Right, the ML-estimated Debye temperature of Nd₀.₇Tb₀.₃PtIn₃ is 200 kelvin.

Update: La₁₁Nb₄Ge₉ ML-estimated Debye temperature is 212 kelvin.

Table 1. Selected properties of AuSn₅Te₈ (P4̄2c, No. 112). ML-estimated Debye temperature Θ_D: 188 K

By comparison, the ML-estimated Debye temperature of PrRhTe₄Ge₂ is 297 K.